A fitted model's guesses (not simulated directly).

Formula & Theory & Remark & Density [g/cm³] \\
\hline
amorphous Hf63Ti29Zr8 oxide & ML-r2SCAN+rVV10 & a learned potential made the glass & 7.69 \\